A fitted model's guesses for materials that may not exist (not calculations)

Q: What does ML-r2SCAN+rVV10 with HSE06 band edges give for Bi on F's site in Bi2ZnF12 (P-1) (remark: further charges may be stable)?
A: The transition level above valence band (0/-1) is 4.21 eV.

Task: estimate the ML-HSE result for an Os-site vacancy in OsSi2S2 (P21/c) (remark: further charges may be stable).
Answer: transition level above valence band (0/-1) 1.08 eV